Neural-network predictions for possibly hypothetical materials (not calculations)

orthorhombic Ca3Ti2O7(100) on cubic SrTe(100) by ML-r²SCAN+rVV10 (remark: this method failed a lab check) -> ideal work of separation (W_sep) 0.5 J/m²